These calculated values have been blurred a little, so none is exact.

Approximate DFT-r2SCAN unrelaxed W_sep for HfSiO4 with a Nb3Pt overlayer (remark: a learned potential made the glass): 2.21 J/m2.
Method: approximate DFT-r2SCAN; property: unrelaxed W_sep; structure: HfZr on amorphous Al2O3 (remark: a learned potential made the glass); value: 3.46 J/m2.
Evaluating the unrelaxed W_sep for ZrO2 with a crystalline Tc3Ta overlayer, with 7 interfacial O atoms per nm² (remark: a learned potential made the glass) with approximate DFT-r2SCAN gives 2.4 J/m2.
The short answer is that the approximate DFT-r2SCAN unrelaxed W_sep for crystalline TaTiN2 on amorphous ZrO2 with 4.5 O/nm² between them (remark: a learned potential made the glass) is about 4.56 J/m2.
Result for ZrO2 with a Ta overlayer (remark: a learned potential made the glass), approximate DFT-r2SCAN level, unrelaxed W_sep: 4.35 J/m2.
For SiO2 with a Pt3Sr overlayer (remark: a learned potential made the glass), we find the approximate DFT-r2SCAN unrelaxed W_sep to be 1.63 J/m2.
For 1L InSe/Sc (0001) (remark: the sheet didn't stay whole), we find the approximate r2SCAN+rVV10 unrelaxed work of adhesion to be 6.9 J/m2.
For reference, the approximate r2SCAN+rVV10 unrelaxed work of adhesion for monolayer Sb2Te3 on Rh(111) is about 1.95 J/m2.
The approximate r2SCAN+rVV10 value of the unrelaxed work of adhesion for 1L arsenene/Re (0001) is 2.1 J/m2.
Here the unrelaxed work of adhesion for 1L GaS/Tl (0001) is given by approximate r2SCAN+rVV10 as about 0.0 J/m2.
Here the unrelaxed W_sep for SiO2 with an AuTa overlayer (remark: a learned potential made the glass) is given by approximate DFT-r2SCAN as 0.2 J/m2.
